Machine-learning estimates, not calculations

Compound, Theory, Ideal work of separation [J m⁻²]
LiZnN (100)/BaHI (001) interface, ML-r²SCAN+rVV10, 0.26
Re (0001)/MoSi2 (101) interface, ML-r²SCAN+rVV10, 4.59